# ML estimates for real and hypothetical materials

Ta alloyed with Br (T = 550 K) / ML-r2SCAN meta-GGA / free energy of segregation to grain boundaries: -1.6 eV
Al3Lu/a-HfO2 / ML-r2SCAN meta-GGA (remark: a learned potential made the glass; this method failed a lab check) / effective work function: 3.5 eV
LuCuAs2 (space group P4/nmm, no. 129), (001) slab / ML-r2SCAN meta-GGA / surface energy: 1.0 J/m2
HgCd2TeS2 (space group Cmc21, no. 36), (110) slab, from the bulk band edges / ML-HSE06 hybrid DFT / ionization energy: 6.0 eV
ZrPbW4O16 (space group Cmm2, no. 35) / ML-r2SCAN and r2SCAN+rVV10 / static permittivity: 38
PrMgNi4 (space group F-43m, no. 216), (331) slab / ML-RPBE / adsorption energy of CO by RPBE: -2.1 eV
La3MnInS7 (space group Pmc21) / ML-r2SCAN+rVV10 and HSE06 / electronic permittivity: 6.4
ML MoS2 channel with an a-SiO0.8N0.8 dielectric / ML-r2SCAN with hybrid band edges (remark: a learned potential made the glass; this method failed a lab check) / electron barrier: 2.5 eV
Zr3NbN4 (space group R-3m, no. 166) / ML-r2SCAN, quasi-harmonic to first order / mean linear thermal expansion at 300 K by r2SCAN: 7 10⁻⁶/K
K3NpMo2O10 (space group P-1, no. 2) / ML-r2SCAN meta-GGA / mean lattice thermal conductivity with one isotope of each element at 300 K by the Boltzmann equation in r2SCAN: 0.8 W/(m K)
K2Zn3H8 (space group Pc, no. 7) / ML-DD-r2SCANH / estimated band gap: 6.2 eV
Ba2CeCu2S5 (space group C2/m, no. 12), copper on the barium site (Cu(Ba)), in the growth that favours it most / ML-r2SCAN with HSE06 band edges (remark: further charges may be stable) / formation energy with Fermi level in mid gap: 1.3 eV
Ru(0001) in contact with Y2Si2O7(111) / ML-r2SCAN+rVV10 (remark: this method failed a lab check) / work of separation: 1.2 J/m²
Zr3O3N2 (space group Cm), Y on Zr's site, in the growth that favours it most / ML-r2SCAN with HSE06 band edges (remark: further charges may be stable) / formation energy with Fermi level in mid gap: 1.3 eV
cubic LaN(100) grown on tetragonal SnO(001) / ML-r2SCAN+rVV10 with HSE06 band edges / valence offset (film less substrate): 0.1 eV
Ga3AlN4 (space group Cm, no. 8), nitrogen self-interstitial (N(i)), in the growth that favours it most / ML-r2SCAN with HSE06 band edges (remark: further charges may be stable) / formation energy with Fermi level in mid gap: 5.5 eV